{"compound": "tetragonal Sc4Ga3", "space_group": "I4/mmm", "method": "ML-r2SCAN meta-GGA", "formation energy [eV per atom]": -0.5}
{"compound": "monoclinic GdFe2H6Cl3O6", "space_group": "P21/m", "method": "ML-r2SCAN meta-GGA", "formation energy [eV per atom]": -1.6}